{"formula": "MgCdSi2As4", "sg": "I-4", "case": "interstitial H", "xc": "an ML model of the study of a defect (r2SCAN, against HSE06's band edges)", "remark": "further charges may be stable", "defect's formation energy in mid-gap, under the growth that favours it [eV]": 1.67}
{"formula": "Ca4MnBeZn6P8", "sg": "P21/m", "case": "Y on Ca's site, in the growth that favours it most", "xc": "ML-r2SCAN with HSE06 band edges", "remark": "further charges may be stable", "formation energy with Fermi level in mid gap [eV]": 0.67}